Learned estimates of DFT results for known or invented materials (not first-principles results)

intermetallic Ba2Al4GaCu3 (space group P-4m2) was studied in ML-r²SCAN, where its spectral width of the hyperbolic regime equals 0.000 eV.

PdCuAuGa (space group Pmmm) was studied in ML-r²SCAN, where its Pugh's ratio B/G equals 4.24.

Within ML-r2SCAN with spin–orbit coupling, C13H32Cl2N2O2 (space group P1) is found to have an energy separation of the spin-split conduction bands of 0.0 meV.

Within ML-r2SCAN shifted to the HSE06 gap, the yttrium protactinium oxide YPaO4 (space group P4/mmm) is found to have a direct absorption onset at α = 1 μm⁻¹ of 4.70 eV.

Within ML-r2SCAN+rVV10, Im-3m Mo(111) on P4/nmm Bi2OS2(001) is found to have a minimum atom–atom distance between film and substrate of 2.40 Å.

Within ML-r²SCAN, the magnesium cobalt nickel germanide Mg4Co7NiGe4 (space group P-1) is found to have a λ_dip (reflectance) of 431 nm.

Within ML-PBEsol, CaGaAlSi10O24 (space group P1) is found to have a theoretical density of 2.54 g/cm^3.

the gallium phosphide Ga3P4 (space group P63/mmc) was studied in ML-r2SCAN+rVV10, where its interband ε2 at 2 eV equals 7.0.

Within ML-r2SCAN+U, AgCrC2O6 (110) (space group C2/c) is found to have a position of filled surface states above the valence band edge of 0.248 eV.

CoSF (space group P2/m) (at 300 K) was studied in ML-r²SCAN, where its lattice part of the thermal conductivity along c equals 6.5 W/(m·K).

Within ML-r2SCAN+rVV10, V7Si4Se18 (space group C2/m) is found to have a TD derived from the average phonon frequency of 377 K.

Within ML-r²SCAN, PtCr (space group P4/nmm) is found to have a Poisson ratio of 0.266.